Estimates, from a fitted model

# ML-estimated band gap [eV]; ML-estimated mean atomic volume [Å³ per atom]
Sr10Ge16(Nd2O17)3 = 4.66 14.3
La$_{2}$TeN$_{2}$ = 1.15 22
KSnPSe$_{4}$ = 1.95 29
Mn$_{0.8}$Cd$_{0.2}$Cl$_{2}$ = 5.03 24
Sm$_{0.03}$Ce$_{0.97}$Mg$_{2}$TaO$_{6}$ = 2.83 11.8
MnFe$_{3}$F$_{8}$ = 5.97 12.4
Gd$_{2}$Ti$_{2}$Se$_{2}$O$_{5}$ = 1.17 15.9
Cu$_{1.9}$Ni$_{0.1}$O = 2.39 12.7
In$_{10}$Pb$_{6}$O$_{0.1}$S$_{20.9}$ = 1.59 22
BiCr2Se4 = 0.46 22
Co0.25Cd0.75Cl2 = 4.05 24
In$_{0.06}$Ga$_{0.94}$N = 3.03 11.7
Cs$_{2}$ZnAs$_{2}$O$_{7}$ = 4.95 18.5
Cd$_{0.75}$Hg$_{0.25}$Se (space group #160) = 0.94 28
Ag$_{3}$ClSe = 0.97 22
RbInW3O8 = 1.36 13.2
PrAs$_{2}$H$_{2}$CO$_{6}$ = 4.78 13.1
Li$_{0.25}$Na$_{0.75}$SrAlN$_{2}$ (space group #14) = 2.95 14.0
YbCu2SiO4 = 2.93 11.9
PdSeO = 1.08 16.6
Cs$_{3}$Ag(TeO$_{4}$)$_{2}$ = 2.91 18.9
Y$_{4}$InSbS$_{9}$ = 1.96 22
KPbClO (space group #62) = 3.32 25
CaPbN$_{2}$ = 1.31 14.8